Learned estimates of DFT results for real and hypothetical materials (not first-principles results):

Rb2Cs2HgMn5Te8 (Pba2) was studied in ML-r2SCAN+rVV10, where its elastic shear modulus equals 9.8 GPa.
Cd4BeO5 (P1) was studied in ML-DFT (r2SCAN), where its elastic shear modulus equals 28.4 GPa.
BaPtAs (I41md) was studied in ML-DFT (r2SCAN), where its elastic shear modulus equals 34.5 GPa.
MgInRu2W12 (P2/m) was studied in ML-DFT (r2SCAN), where its elastic shear modulus equals 120 GPa.
Within ML-DFT (r2SCAN), Sr2BeSi2O7 (P4_2/mnm) is found to have an elastic shear modulus of 60 GPa.
ZnTaSi2N4 (P-6m2) was studied in ML-DFT (r2SCAN), where its elastic shear modulus equals 80 GPa.
Within ML-DFT (r2SCAN), YSc3Ti2Al6Co6 (P4/nmm) is found to have an elastic shear modulus of 65 GPa.
Within ML-DFT (PBEsol), Zr2TiPt3 (Immm) is found to have an elastic shear modulus of 69 GPa.
Within ML-DFT (r2SCAN), La4CoSnBi (P4/mmm) is found to have an elastic shear modulus of 26.0 GPa.
Pd2(PO3)4·5H2O (C2/c) was studied in ML-r2SCAN+rVV10, where its elastic shear modulus equals 18.4 GPa.
Co7Zn (Im-3m) was studied in ML-DFT (r2SCAN), where its elastic shear modulus equals 81 GPa.
SrCdP2O7 (P3) was studied in ML-DFT (r2SCAN), where its elastic shear modulus equals 32.9 GPa.
Hf4CoIr2Zn (P4/m) was studied in ML-DFT (r2SCAN), where its elastic shear modulus equals 64 GPa.
MnPdPt2O6 (Cccm) was studied in ML-r2SCAN+U, where its elastic shear modulus equals 72 GPa.
Ra2SiO4 (Pnma) was studied in ML-DFT (r2SCAN), where its elastic shear modulus equals 34.2 GPa.
Within ML-DFT (r2SCAN), GdAl3Ga3CuO12 (Pna2_1) is found to have an elastic shear modulus of 97 GPa.